Rough figures, taken from calculations and perturbed at random

Compound  Symmetry  Case  Functional  Remark  Result
SiC  #186  interstitial bromine (Br(i)) diffusion, 4H, singly negative  approximate r2SCAN  -  migration energy in the (0 0 1) plane 1.4 eV
Sc2O3  Ia-3  Ni migration by the interstitial mechanism, bixbyite, charge +2, unpaired electrons: 2  approximate r2SCAN  -  3D migration barrier 1.82 eV
GaP  -  interstitial oxygen (O(i)) diffusion, net charge 0  approximate HSE06  -  3D migration barrier 3.1 eV
InGaZnO4  P2/m  H migration by the interstitial mechanism, ordered crystalline, charge +1  approximate HSE06  -  barrier to migration in the [0 1 0] direction 0.46 eV
NiSi  #62  diffusion of the Ru(Ni)-Vac(Ni) complex, orthorhombic  approximate r2SCAN  -  barrier to migration in the [1 0 0] direction 2.9 eV
TiO2  #136  interstitial aluminum (Al(i)) diffusion, rutile, triply positive  approximate r2SCAN  -  barrier to migration in the [0 0 1] direction 0.45 eV
ZnS  #216  interstitial oxygen (O(i)) diffusion, zinc-blende, net charge 0  approximate r2SCAN  -  3D migration barrier 1.19 eV
Al2O3  R-3c  Sc migration by the vacancy mechanism, corundum, on Al's site, paired with a vacancy of Al, charge -3  approximate HSE06  -  3D migration barrier 2.44 eV
InGaAs2  #115  interstitial helium (He(i)) diffusion, ordered zinc-blende, net charge 0  approximate r2SCAN  -  migration energy in the (0 0 1) plane 0.37 eV
WS2  #194  interstitial fluorine (F(i)) diffusion, bulk 2H, singly negative  approximate r2SCAN  r2SCAN's barrier changed by -0.12 eV from the smaller supercell to the larger, so it may not be converged in the cell's size  migration energy in the (0 0 1) plane 1.08 eV
Ir  Fm-3m  Re migration by the vacancy mechanism, fcc, on Ir's site, paired with a vacancy of Ir  approximate r2SCAN  -  3D migration barrier 3.54 eV
TaC  Fm-3m  N migration by the interstitial mechanism, rock-salt  approximate r2SCAN  -  3D migration barrier 1.54 eV